Approximate values from a learned model for known or invented materials (not simulated directly):

* disodium tetrahydrogen orthotellurate in C2/c, #15: ML-r2SCAN with spin–orbit coupling SOC-induced conduction-band spin splitting 0 meV
* BaN2At14B2 in Pnc2, #30: ML-r2SCAN with spin–orbit coupling SOC-induced conduction-band spin splitting 61 meV